crystal, symmetry, case, theory, ΔE_f [eV]
TiSc4C4, "I4/m, no. 87", "neutral vacancy on the C sublattice, under carbon-rich conditions", ML-r2SCAN meta-GGA, 0.80
Cu4OF6, "P42/nmc, no. 137", "neutral vacancy on the F sublattice, under fluorine-rich conditions", ML-r²SCAN+U, 3.59
MgY2BaO5, "Pnma, no. 62", "neutral vacancy on the O sublattice, under oxygen-rich conditions", ML-HSE06 hybrid DFT, 6.58
PdAu3, Pm-3m, "neutral Au vacancy, Au-rich", ML-r2SCAN meta-GGA, 0.75
ThMg6O8, "Fm-3m, no. 225", "neutral vacancy on the O sublattice, under oxygen-rich conditions", ML-HSE06 hybrid DFT, 6.52
AlMg2AgSe4, "I-42m, no. 121", "neutral vacancy on the Se sublattice, under selenium-rich conditions", ML-r2SCAN meta-GGA, 3.51
HfTi2Al, Cmcm, "neutral Ti vacancy, Ti-rich", ML-r2SCAN meta-GGA, 2.47
Ni6YNd4CaGe18, "I4mm, no. 107", "neutral vacancy on the Nd sublattice, under neodymium-rich conditions", ML-r2SCAN meta-GGA, 4.15
YSiSn2C2, "Pmmm, no. 47", "neutral vacancy on the Y sublattice, under yttrium-rich conditions", ML-r2SCAN meta-GGA, 4.25
Ga2Hg3S6, "C2, no. 5", "neutral vacancy on the Ga sublattice, under gallium-rich conditions", ML-r²SCAN+rVV10, 3.96
Al3Au4Mg, "I4/mmm, no. 139", "neutral vacancy on the Au sublattice, under gold-rich conditions", ML-r2SCAN meta-GGA, 0.42
AlInCo2O6, "P21, no. 4", "neutral vacancy on the Al sublattice, under aluminum-rich conditions", ML-r2SCAN meta-GGA, 10.91
ThSi, Pnma, "neutral Si vacancy, Si-rich", ML-r2SCAN meta-GGA, 2.20
Gd3Ti2, "Fdd2, no. 43", "neutral vacancy on the Ti sublattice, under titanium-rich conditions", ML-r2SCAN meta-GGA, 1.32
Ca2AgCd3P4, P-3m1, "neutral Ca vacancy, Ca-rich", ML-r2SCAN meta-GGA, 5.19
CuMgP, "Pnma, no. 62", "neutral vacancy on the P sublattice, under phosphorus-rich conditions", ML-r2SCAN meta-GGA, 2.87
Ir3Ra2O8, "C2/m, no. 12", "neutral vacancy on the O sublattice, under oxygen-rich conditions", ML-r2SCAN meta-GGA, 2.91
Pt2GaGeSe8, P2/m, "neutral Se vacancy, Se-rich", ML-r²SCAN+D4, 0.48
Y3ScP4, P2/c, "neutral P vacancy, P-rich", ML-r²SCAN+rVV10, 3.17
SnBa4Ge, "C2/c, no. 15", "neutral vacancy on the Sn sublattice, under tin-rich conditions", ML-r2SCAN meta-GGA, 2.32
KCuPu2S4, Cmcm, "neutral S vacancy, S-rich", ML-r2SCAN meta-GGA, 3.87
In(TeO3)Br, P21/c, "neutral In vacancy, In-rich", ML-r²SCAN+rVV10, 7.81
PtCs2TeO6, "P-3m1, no. 164", "neutral vacancy on the Cs sublattice, under cesium-rich conditions", ML-r2SCAN meta-GGA, 4.84
TlBi2Ga3S9, P21/m, "neutral S vacancy, S-rich", ML-HSE06+D3, 1.09
Sn3Zr3Ge2O16, "P4/ncc, no. 130", "neutral vacancy on the O sublattice, under oxygen-rich conditions", ML-r2SCAN meta-GGA, 4.07
vanadium trialuminide (VAl3), "P-6m2, no. 187", "neutral vacancy on the vanadium sublattice, under vanadium-rich conditions", ML-r2SCAN meta-GGA, 1.70
CaCuGe4O10, P21/c, "neutral O vacancy, O-rich", ML-r2SCAN meta-GGA, 3.33
CuNi2Se3, P-3m1, "neutral Cu vacancy, Cu-rich", ML-r²SCAN+rVV10, 0.46
AlTi2N, "Pmmn, no. 59", "neutral vacancy on the N sublattice, under nitrogen-rich conditions", ML-r2SCAN meta-GGA, 4.48
Sn2CaSr2Na2O6, "Pmmn, no. 59", "neutral vacancy on the Sr sublattice, under strontium-rich conditions", ML-r2SCAN meta-GGA, 6.48
ZnSCl2, "C2, no. 5", "neutral vacancy on the Cl sublattice, under chlorine-rich conditions", ML-r2SCAN meta-GGA, 2.90
Ga3PdCo2, "P4/mmm, no. 123", "neutral vacancy on the Co sublattice, under cobalt-rich conditions", ML-r2SCAN meta-GGA, 0.13